Estimates from a network trained on simulations

Ni5O4Se (P63/mmc)
functional: ML-r2SCAN, quasi-harmonic to first order
r²SCAN orientation-averaged coefficient of linear thermal expansion at 300 K: 11.9 10⁻⁶/K

ScTeO3F (No. 11), (100) surface plane
functional: ML-r2SCAN
ionization energy: 7.03 eV

junction between β-Al0.75In0.5Ga0.75O3 and β-Al1.25In0.25Ga0.5O3 on a (001) β-Al0.75Ga1.25O3 substrate
functional: an ML model of a dielectric-dependent hybrid + SOC
remark: this method failed a lab check
valence band offset ΔE_v (positive if lower in β-Al1.25In0.25Ga0.5O3): 0.38 eV

SnZr3 (No. 63), (021) surface plane
functional: ML-r2SCAN
electron work function: 3.83 eV

AlScAg2Te4 (No. 82), V(Al), at the chemical potential limit most favorable to the defect
functional: ML-r2SCAN+rVV10 with HSE06 band edges
remark: further charges may be stable
formation energy with the Fermi level at midgap: 1.48 eV

Nb4Fe4Si7 (I4/mmm), (001) surface
functional: ML-r2SCAN
E_surf: 2.24 J/m^2

thallium (0001)/B-type pentoxide-structured niobium pentoxide (110) interface
functional: ML-r2SCAN+rVV10 with HSE06 band edges
barrier height Φ_Bn: 0.93 eV

ordered YAl0.125In0.875Te3 (No. 156)
functional: ML-r2SCAN+rVV10
effective hole mass: 0.97 m0

SbAsS3 (No. 11), (113) surface plane, from the bulk band edges
functional: ML-r2SCAN+rVV10
ionization energy: 5.49 eV

potassium (110)/V-terminated A15-structured trivanadium silicide (111) interface
functional: ML-r2SCAN+rVV10
remark: this method failed a lab check
interfacial work of separation: 1.06 J/m^2

Cr2Nb9Na2Te6As (No. 166)
functional: ML-r2SCAN
bulk modulus B: 61 GPa

zinc on an amorphous alumina substrate
functional: ML-r2SCAN
remark: a learned potential made the glass
W_sep (unrelaxed): 0.72 J/m^2

crystalline Ti3Cd on an amorphous alumina substrate
functional: ML-r2SCAN
remark: a learned potential made the glass
W_sep (unrelaxed): 3.23 J/m^2

β-Ga2O3 (-201) covered by YIn3
functional: ML-r2SCAN with HSE06 band edges
remark: this method failed a lab check
barrier height Φ_Bn: -0.17 eV

ScGa3N4 (Pmn21)
functional: ML-r2SCAN
high-frequency dielectric constant ε_∞ (r2SCAN): 5.76

junction between β-(Al0.75In0.25)2O3 and β-Al1.25In0.25Ga0.5O3 on a (001) β-Al1.25In0.25Ga0.5O3 substrate
functional: an ML model of a dielectric-dependent hybrid + SOC
remark: this method failed a lab check
conduction band offset ΔE_c (positive if lower in β-Al1.5In0.5O3): -0.13 eV